- Rh4In3Y (R-3m, #166): ML-r2SCAN meta-GGA incompressibility K 150 GPa
- Ac2ZnNiBi4 (I4/mmm): ML-r2SCAN meta-GGA mean-field transition temperature TMF 174 K
- CsAlF4 (Cmcm): ML-r2SCAN shifted to the HSE06 gap RI at 589 nm 1.44
- PtLa4Te2Se (P2/m, #10): ML-r2SCAN+rVV10 imaginary dielectric function ε2 (interband only) at 0.75 eV 25.9